Predictions of a model fitted to DFT for materials that may not exist.

Formula & Functional & Remark & Energy of formation ΔEf [eV per atom] \\
\hline
melt-quenched amorphous Zr/Ti/Hf-doped Al2O3 (12 cation % Zr, 4 cation % Ti and 2 cation % Hf) & ML-r2SCAN+rVV10 & a learned potential made the glass & -3.30 \\
amorphous Ge50Ga32W18 oxide & ML-r2SCAN+rVV10 & a learned potential made the glass & -1.87 \\
melt-quenched amorphous gallium-phosphorus-selenium (7 at.% Ga, 48 at.% P and 45 at.% Se) & ML-r2SCAN+rVV10 & a learned potential made the glass & -0.07 \\
melt-quenched amorphous antimony-boron-selenium (49 at.% Sb, 34 at.% B and 17 at.% Se) & ML-r2SCAN+rVV10 & a learned potential made the glass & 0.06 \\
melt-quenched amorphous Li-Nb-Ta-O (cation ratio Li:Nb:Ta = 40:36:24) & ML-r2SCAN+rVV10 & a learned potential made the glass & -2.80 \\
amorphous Ni62Si38 oxide & ML-r2SCAN+rVV10 & a learned potential made the glass & -2.29 \\
amorphous zirconium-hafnium-scandium (59 at.% Zr, 28 at.% Hf and 13 at.% Sc) & ML-r²SCAN & a learned potential made the glass & 0.13 \\
melt-quenched amorphous gallium-strontium-antimony-sulfur (13 at.% Ga, 10 at.% Sr, 61 at.% Sb and 16 at.% S) & ML-r2SCAN+rVV10 & a learned potential made the glass & -0.30 \\